A fitted model's guesses for possibly hypothetical materials (not calculations):

ML-HSE run on K2GeSe3 in P-1, Mo on Ge's site (remark: further charges may be stable) finished: transition level above valence band (0/-1) = 2.05 eV
ML-r2SCAN+rVV10 run on single-layer α-In2Se3 (tetrahedral In down) on a NiTe2 electrode finished: unrelaxed work of separation = 0.27 J/m²
ML-r2SCAN+rVV10 run on a-Hf34Se30Si28Te8 (remark: a learned potential made the glass) finished: Young's modulus = 64 GPa
ML-r²SCAN run on CuIn6Sn2 in P-62m finished: formation energy = 0.07 eV per atom
ML-RPBE run on Sr5InAg3Pt2 in P-3m1, (0001) slab finished: adsorption energy of H by RPBE = -0.29 eV
ML-r2SCAN+rVV10 run on Pm-3m Sr3BiN(110) on Cmcm NiB(111) (remark: this method failed a lab check) finished: work of separation = 1.29 J/m²
ML-r2SCAN with HSE06 band edges run on GaAl7N8 in Cm, Si on Al's site, in the growth that favours it most (remark: further charges may be stable) finished: formation energy with Fermi level in mid gap = -0.12 eV
ML-r²SCAN run on BaHg2Bi in Fm-3m, neutral Hg vacancy, Hg-rich finished: formation energy = 0.22 eV
ML-r2SCAN+rVV10 with HSE06 band edges run on Ga(010) on top of LiTaO3(11−20) (lithium niobate type) finished: electron barrier = 1.05 eV
ML-r²SCAN run on Li42Y3Hf2Mg2In28Cu3 in P1 finished: estimated band gap = 0.00 eV
ML-r2SCAN+rVV10 with HSE06 band edges run on Cmcm CaAg(010) on P-3m1 SrMg2As2(0001) (remark: this method failed a lab check) finished: electron barrier = 0.45 eV
ML-r2SCAN+rVV10 with HSE06 band edges run on La(111) on top of CaMoO4(001) (scheelite type) finished: electron barrier = 0.46 eV